Approximate values: calculated results with some random noise added.

What does approximate r²SCAN+rVV10 with HSE06 band edges give for the barrier height for holes going from Cu₂WS₄ to In₂Se₃-oct of a vertical In2Se3-oct/copper tungsten sulfide heterostructure of monolayers (remark: this method failed a lab check: barrier for holes)? about 1.0 eV.
Approximate r²SCAN+rVV10 with HSE06 band edges barrier height for holes going from CdBr₂ to SnO for a vertical tin monoxide/cadmium bromide heterostructure of monolayers (remark: this method failed a lab check: barrier for holes): -1.91 eV.
With exchange and correlation described by approximate r²SCAN+rVV10 with HSE06 band edges, the barrier height for holes going from MoSeS to Mo₀.₅W₀.₅Te₂ for a vertical W₀.₅Mo₀.₅Te₂/molybdenum sulfide selenide heterostructure of monolayers (remark: this method failed a lab check: barrier for holes) is -1.11 eV.
For a vertical hafnium diselenide/PtTeSe heterostructure of monolayers (remark: this method failed a lab check: barrier for holes), the barrier height for holes going from PtTeSe to HfSe₂ at the approximate r²SCAN+rVV10 with HSE06 band edges level of theory is 0.2 eV.
The barrier height for holes going from MoSi₂N₄ to HfNBr for a vertical hafnium nitride bromide/MoSi₂N₄ heterostructure of monolayers (remark: this method failed a lab check: barrier for holes), according to approximate r²SCAN+rVV10 with HSE06 band edges, is about 0.88 eV.
For Mo0.75W0.25Te2 on PtSTe (remark: this method failed a lab check: barrier for holes), approximate r²SCAN+rVV10 with HSE06 band edges gives the barrier height for holes going from PtSTe to Mo₀.₇₅W₀.₂₅Te₂ as -0.1 eV.
Here the barrier height for holes going from phosphorene to ZnPS₃ for a vertical ZnPS₃/phosphorene heterostructure of monolayers (remark: this method failed a lab check: barrier for holes) is given by approximate r²SCAN+rVV10 with HSE06 band edges as 1.6 eV.
Next is a vertical W₀.₇₅Mo₀.₂₅S₂/ZrSeS heterostructure of monolayers (remark: this method failed a lab check: barrier for holes), where approximate r²SCAN+rVV10 with HSE06 band edges puts the barrier height for holes going from ZrSeS to Mo₀.₂₅W₀.₇₅S₂ at about -0.78 eV.
If approximate r²SCAN+rVV10 with HSE06 band edges is used for InSe on SnS (remark: this method failed a lab check: barrier for holes), the resulting barrier height for holes going from SnS to InSe is 1.10 eV.
Method: approximate r²SCAN+rVV10 with HSE06 band edges; property: barrier height for holes going from PtSSe to CaFI; structure: CaFI on PtSSe (remark: this method failed a lab check: barrier for holes); value: about 1.15 eV.
With the approximate r²SCAN+rVV10 with HSE06 band edges functional, the barrier height for holes going from ZrNCl to LaOI for a vertical lanthanum oxyiodide/zirconium nitride chloride heterostructure of monolayers (remark: this method failed a lab check: barrier for holes) works out to -0.50 eV.
The approximate r²SCAN+rVV10 with HSE06 band edges barrier height for holes going from ZrSe₂ to SnSe₂ for a vertical tin diselenide/zirconium diselenide heterostructure of monolayers (remark: this method failed a lab check: barrier for holes) is about 0.7 eV.
